Machine-learning estimates, not calculations

With ML-predicted r2SCAN, we obtain for the +4 state of interstitial Si in bulk 2H-MoS2 a migration barrier of 1.64 eV.
With estimated HSE06, we obtain for the 0 state of the interstitial Ar atom in AlN (wurtzite) a migration energy of 1.02 eV.
With surrogate r2SCAN, we obtain for the -3 state of La(Ga) diffusing via V(Ga) in Ga2O3 [C2/m] (β-phase) an energy barrier for diffusion (excluding formation) of 2.24 eV.
Calculations on migration of interstitial Zr in Si [Fd-3m] (diamond-cubic, charge +4) with ML-r2SCAN yield a rate-limiting migration barrier of 1.61 eV.
Calculations on interstitial As in the -1 charge state in ZnO [P63mc] (wurtzite) with surrogate r2SCAN yield a migration barrier of 1.04 eV.
With estimated HSE06, we obtain for Pt on interstitial sites [+2] in β-Si3N4 a rate-limiting migration barrier of 0.71 eV.
Calculations on interstitial C atoms [+2] in Al2O3 (θ-phase) with ML-predicted HSE06 yield a migration energy of 1.26 eV.
Calculations on substitutional Mo on the Zn sublattice diffusing with a Zn vacancy in charge state 0 in ZnSe [F-43m] (zinc-blende) with surrogate r2SCAN yield a long-range migration barrier of 1.75 eV.
With ML-estimated HSE06, we obtain for Mo(i)^+3 in In2O3 [Ia-3] (bixbyite) a kinetic barrier to long-range diffusion of 1.78 eV.
With estimated HSE06, we obtain for Si atom at an interstitial site in the 0 charge state in Cu2O [Pn-3m] (cuprite) a migration barrier of 0.78 eV.
With estimated r2SCAN, we obtain for the Bi interstitial with charge +1 in 3C-SiC a migration energy of 2.07 eV.
With ML-estimated r2SCAN, we obtain for interstitial F atoms [-1] in ZnS (zinc-blende) a kinetic barrier to long-range diffusion of 1.2 eV.
With surrogate r2SCAN, we obtain for Ga_i^-1 in fluorite CaF2 a rate-limiting migration barrier of 0.86 eV.
With ML-HSE06, we obtain for Hf migration by the vacancy mechanism in ZnTe [F-43m] (zinc-blende, on Zn's site, paired with a vacancy of Zn, charge 0) a hopping barrier for long-range diffusion of 1.54 eV.
With ML-r2SCAN, we obtain for the interstitial Pd atom in charge state +1 in zircon, ZrSiO4 a migration energy of 0.39 eV.
With estimated r2SCAN, we obtain for the Pt interstitial carrying total charge 0 in bulk 2H-WSe2 a long-range migration barrier of 1.31 eV.
With surrogate r2SCAN, we obtain for Mo atom at an interstitial site, q = +6 in Sc2O3 [Ia-3] (bixbyite) a migration energy of 2.37 eV.
With surrogate HSE06, we obtain for mobile interstitial Zr carrying total charge +2 in SnO2 (rutile) an energy barrier for diffusion (excluding formation) of 1.4 eV.
With ML-r2SCAN, we obtain for O_Te–V_Te pair in the -2 charge state in zinc-blende CdTe a migration barrier of 1.82 eV.
With surrogate HSE06, we obtain for the interstitial Fe atom with charge +2 in monoclinic ZrO2 a hopping barrier for long-range diffusion of 3.2 eV.
With estimated HSE06, we obtain for the Se_Ge–V_Ge complex carrying total charge +1 in Ge (diamond-cubic) a migration energy of 1.54 eV.
Calculations on Sr hopping via vacancies in GaAs [F-43m] (zinc-blende, on Ga's site, paired with a vacancy of Ga, charge -4) with ML-r2SCAN yield a kinetic barrier to long-range diffusion of 2.43 eV.
Calculations on Be atom at an interstitial site [+2] in LaAlO3 (rhombohedral) with ML-r2SCAN yield an energy barrier for diffusion (excluding formation) of 1.3 eV.
With ML-estimated r2SCAN, we obtain for the Cr interstitial in charge state +1 in SiO2 (α-quartz) a diffusion barrier of 0.44 eV.
Calculations on Ti in interstitial configuration with charge +3 in InP (zinc-blende) with ML-predicted r2SCAN yield a migration barrier of 1.64 eV.
Calculations on the +2 state of interstitial Sn in Si2N2O (orthorhombic) with ML-r2SCAN yield a migration barrier of 0.94 eV.
With ML-predicted HSE06, we obtain for Sn interstitial [0] in zinc-blende GaP an activation energy for migration of 0.82 eV.
With ML-predicted r2SCAN, we obtain for substitutional Pt on the Ag sublattice diffusing with a Ag vacancy in Ag (fcc) an activation energy for migration of 0.87 eV.
With surrogate r2SCAN, we obtain for the +1 state of the Zr interstitial in C [Fd-3m] (diamond-cubic) a migration barrier of 2.4 eV.
Calculations on Br interstitial carrying total charge -1 in La2O3 (hexagonal) with surrogate r2SCAN yield a diffusion barrier of 0.92 eV.
With surrogate r2SCAN, we obtain for mobile interstitial In in charge state +1 in litharge-type SnO a long-range migration barrier of 0.65 eV.
With estimated r2SCAN, we obtain for N-site Co with an adjacent N vacancy in TaN [P-6m2] (WC-type) a migration enthalpy of 4.66 eV.